Estimates for ideal, clean interfaces

a cubic LaPb3(111)/antifluorite Mg2Si(111) stack was studied in estimated r2SCAN+rVV10 (remark: this method failed a lab check: work of separation), where its W_sep equals 0.8 J/m².
a rhombohedral Sb2Te3(0001)/hexagonal BaAgSb(0001) stack was studied in estimated r2SCAN+rVV10, where its W_sep equals 0.5 J/m².
Within estimated r2SCAN+rVV10, a CsCl-type NdZn(100)/trigonal SiTe2(01-11) stack is found to have a W_sep of 2.4 J/m².